Surrogate-model predictions

[ML-predicted HSE06] 4H-silicon carbide, substitutional Al impurity at the C site adjacent to a substitutional Sc impurity at the Si site (remark: shallow levels aren't counted): (2+/3+) defect level above the top of the valence band = 0.28 eV